Predictions of a model fitted to DFT for real and hypothetical materials.

With ML-DD-RSH-CAM, we obtain for Cr on Zn's site in AgZn2AlS4 (I-42m) (remark: further charges may be stable) a transition level above valence band (0/-1) of 2.9 eV.
Calculations on the (101) surface of Ca2Cu3GaAl4 (P-4m2) with ML-r2SCAN yield a work function of 3.4 eV.